Rough figures, taken from calculations and perturbed at random.

For the Zn₀.₃₁₂₅Cd₀.₆₈₇₅S₀.₄₃₇₅Te₀.₅₆₂₅/ZnTe heterojunction (substrate: ZnTe(001)), approximate HSE06 + SOC gives the hole barrier from the first layer into the second as -0.28 eV.
At the approximate dielectric-dependent hybrid + SOC level, the hole barrier from the first layer into the second for LaAl0.75Lu0.25O3/KTaO3 on LaAl0.75Lu0.25O3(001) is about 0.49 eV.
We consider the InP/AlPSb (Sb content 68.75%) heterojunction (substrate: InP(001)), for which the approximate HSE06 + SOC hole barrier from the first layer into the second is about -0.54 eV.
When the InAlP (In content 12.5%)/Al₀.₉₃₇₅Ga₀.₀₆₂₅As₀.₉₃₇₅Sb₀.₀₆₂₅ heterojunction (substrate: GaAs(001)) is treated with approximate HSE06 + SOC, the hole barrier from the first layer into the second is -0.4 eV.
If you need the hole barrier from the first layer into the second for the β-(In₀.₂₅Ga₀.₇₅)₂O₃/β-Al₀.₂₅In₀.₅Ga₁.₂₅O₃ heterojunction (substrate: β-Al₀.₂₅In₀.₅Ga₁.₂₅O₃(001)) (remark: this method failed a lab check: barrier for holes), approximate dielectric-dependent hybrid + SOC gives about -0.1 eV.
Applied to In0.6875Ga0.3125As/In0.8125Ga0.1875As0.0625P0.9375 on InP(001), approximate HSE06 + SOC gives the hole barrier from the first layer into the second as 0.25 eV.
In approximate HSE06 + SOC, the hole barrier from the first layer into the second associated with the CdMgSe (Cd content 62.5%)/Hg₀.₆₂₅Zn₀.₃₇₅S₀.₁₈₇₅Se₀.₆₂₅Te₀.₁₈₇₅ heterojunction (substrate: InP(001)) is about -0.7 eV.
[approximate HSE06 + SOC] The hole barrier from the first layer into the second for the AlGaAs (Al content 25%)/AlGaAs (Al content 81.25%) heterojunction (substrate: GaAs(001)) is 0.2 eV.
Within approximate dielectric-dependent hybrid + SOC, the hole barrier from the first layer into the second for the SrZrO₃/LaIn₀.₂₅Y₀.₇₅O₃ heterojunction (substrate: LaIn₀.₂₅Y₀.₇₅O₃(001)) comes to about -0.44 eV.
